Machine-learning estimates, not calculations

Crystal & Space group & System & Functional & Remark & Result \\
\hline
4H-SiC & - & Be interstitial, q = 0 & ML-r2SCAN & - & energy barrier for diffusion (excluding formation) 1.53 eV \\
HfO2 & Pca21 & F_i-Fe_i pair & ML-HSE06 & - & equilibrium binding energy at the conduction band's bottom 0.27 eV \\
sapphire (Al2O3) & - & S atom occupying an O site paired with Sn substituting for Al & ML-predicted HSE06 & shallow levels aren't counted & ε(+1/-1) − E_V 5.74 eV \\
α-GaN & - & interstitial Be next to interstitial Li & ML-HSE06 & - & defect-pair binding energy for Be_i(+2) + Li_i(+1) + 2 e⁻ → Be_i–Li_i(+1) -0.13 eV \\